ML estimates for known or invented materials:

Sb(0001) on BeAl2O4(101) (olivine structure) | ML-r2SCAN+rVV10 (remark: this method failed a lab check) | work of separation: 0.36 J/m²
RuO2(110) with an In(101) overlayer | ML-r2SCAN+rVV10 (remark: this method failed a lab check) | work of separation: 1.95 J/m²
Cd(0001) on MgGa2O4(001) (spinel structure) | ML-r2SCAN+rVV10 (remark: this method failed a lab check) | work of separation: 0.52 J/m²
corundum-structured Al2O3(0001) with a Sr(001) overlayer | ML-r2SCAN+rVV10 (remark: this method failed a lab check) | work of separation: 1.48 J/m²
Mo5Si3(101) with an Al3Sc(111) overlayer | ML-r2SCAN+rVV10 (remark: this method failed a lab check) | work of separation: 3.29 J/m²
Ni(111) on MoB2(01−12) (rhombohedral MoB2 structure) | ML-r2SCAN+rVV10 (remark: this method failed a lab check) | work of separation: 3.97 J/m²
Ir(001) on Ni2B(112) (CuAl2 structure) | ML-r2SCAN+rVV10 (remark: this method failed a lab check) | work of separation: 4.98 J/m²
PtCoO2(11−20) with an AgMg(110) overlayer | ML-r2SCAN+rVV10 (remark: this method failed a lab check) | work of separation: 2.54 J/m²
NbO(110) with a Ga(010) overlayer | ML-r2SCAN+rVV10 (remark: this method failed a lab check) | work of separation: 2.47 J/m²
K-ended KMgF3(001) with a K(110) overlayer | ML-r2SCAN+rVV10 (remark: this method failed a lab check) | work of separation: 0.19 J/m²
Au(001) on CaO(001) (rock salt structure) | ML-r2SCAN+rVV10 (remark: this method failed a lab check) | work of separation: 0.87 J/m²
RuAl(110) on Ti2N(111) (anti-rutile structure) | ML-r2SCAN+rVV10 (remark: this method failed a lab check) | work of separation: 3.58 J/m²
Ta2C(01−11) with a Ga(010) overlayer | ML-r2SCAN+rVV10 (remark: this method failed a lab check) | work of separation: 2.70 J/m²
Ca-ended CaTiO3(010) with an In(101) overlayer | ML-r2SCAN+rVV10 (remark: this method failed a lab check) | work of separation: 0.67 J/m²
SrO-ended SrTiO3(001) with a Pb(001) overlayer | ML-r2SCAN+rVV10 (remark: this method failed a lab check) | work of separation: 0.43 J/m²
LaAlO3(10−14) with an Os(0001) overlayer | ML-r2SCAN+rVV10 (remark: this method failed a lab check) | work of separation: 1.43 J/m²